We used a machine-learned model to estimate what the named method would give for every value below; these are not calculations or measurements. Some random noise has been added.

The ML-estimated HSE06 number for the pair dissociation energy (energy needed to split the neutral pair into isolated neutral defects) of one Zr atom in an interstitial position as a nearest neighbour of the N_i defect in Hf0.5Zr0.5O2 in hafnia's polar orthorhombic form, with Hf and Zr in alternate (001) planes is 4.7 eV.
In the case of B at a site normally held by Ge and a single Y atom replacing Ge in adjacent positions in the rutile GeO2 lattice, the binding energy (drop in energy from two distant neutral defects to one neutral pair) from ML-estimated HSE06 is about 1.3 eV.
If you need the binding energy (energy released when two neutral defects form a neutral pair) for a pair of adjacent defects in hexagonal La2O3 comprising Au on the La sublattice and an extra Mo atom between lattice sites, ML-estimated HSE06 gives about 6.14 eV.
In the case of the nearest-neighbour pair of interstitial Nb and the In-on-Ga substitution in zinc-blende GaSb, the pair binding strength (energy by which the neutral pair lies below its separate neutral constituents) from ML-estimated HSE06 is 0.6 eV.
With the ML-estimated HSE06 functional, the complex binding energy (sum of the two neutral formation energies minus that of the neutral pair) for In occupying one Zn site immediately neighbouring substitutional Fe on the Zn site in zinc-blende ZnSe works out to about 0.85 eV.
We consider the nearest-neighbour configuration of a vacancy left by a missing Ti atom and substitutional F on the O site in rutile TiO2, for which the ML-estimated HSE06 neutral-pair binding energy is 3.7 eV.
The ML-estimated HSE06 prediction for the pair binding energy of Sr at a site normally held by Zn paired with the C_Zn substitutional defect at nearest-neighbour distance in zinc-blende ZnS (remark: all defects neutral) is 1.2 eV.
The neutral complex binding energy for interstitial Ag and interstitial Fe side by side in zinc-blende GaAs, according to ML-estimated HSE06, is 0.7 eV.
The ML-estimated HSE06 result for the complex binding energy (sum of the two neutral formation energies minus that of the neutral pair) of the 1NN complex of the S vacancy with the Cu_Mo substitutional defect in monolayer MoS2 is 2.6 eV.
